Properties predicted by machine learning for materials that may not exist.

With ML-r²SCAN, we obtain for BaTa3VSn2Rh (space group P4/n) a R(450 nm) of 48.6 %.
Calculations on La2Pt4CuSi3 (space group P1) with ML-r²SCAN yield a R(450 nm) of 42.6 %.
With ML-r²SCAN, we obtain for HfPd5Au6 intermetallic (space group Cmmm) a R(450 nm) of 55.1 %.
Calculations on Nb5SiRu6 (space group Immm) with ML-r²SCAN yield a R(450 nm) of 58.8 %.